Surrogate-model predictions

ML-predicted r2SCAN+rVV10 run on NaCl-type ThGe (100)/rhombohedral RbSmO₂ (101̄1) (remark: this method failed a lab check: work of separation) finished: W_sep = 0.78 J/m²